crystal & symmetry & functional & valence spin splitting coefficient α [eV Å] \\
\hline
Rb2AcBiO4 & P2/m & ML-r2SCAN + spin-orbit coupling & 0.0000 \\
BaNbHTeO$_{6}$ & P2$_{1}$/c, No. 14 & ML-r2SCAN + spin-orbit coupling & 0.0000 \\
(NH4)3B2(PO4)3 & P-1 & ML-r2SCAN + spin-orbit coupling & 0.0000 \\
K$_{4}$Ag$_{2}$BiP & P2, No. 3 & ML-r2SCAN + spin-orbit coupling & 0.1884 \\
Sc2H12C11S4N4O4 & P-1 & ML-r2SCAN + spin-orbit coupling & 0.0000 \\
RbCsAgBr$_{3}$ & P2$_{1}$/m, No. 11 & ML-r2SCAN + spin-orbit coupling & 0.0000 \\
BaReH9 & P63/mmc & ML-r2SCAN + spin-orbit coupling & 0.0000 \\
ErTa$_{3}$N$_{6}$ & P2$_{1}$/m, No. 11 & ML-r2SCAN + spin-orbit coupling & 0.0000 \\
VGe$_{3}$P$_{24}$W$_{2}$ & C2/c, No. 15 & ML-r2SCAN + spin-orbit coupling & 0.0000 \\
C$_{6}$F$_{5}$Br$_{2}$RhO & P2$_{1}$/c, No. 14 & ML-r2SCAN + spin-orbit coupling & 0.0000 \\
Sr$_{2}$PdO$_{2}$I$_{2}$ & C2/m, No. 12 & ML-r2SCAN + spin-orbit coupling & 0.0000 \\
Ba2ZnIn2O6 & I4/mmm & ML-r2SCAN + spin-orbit coupling & 0.0000 \\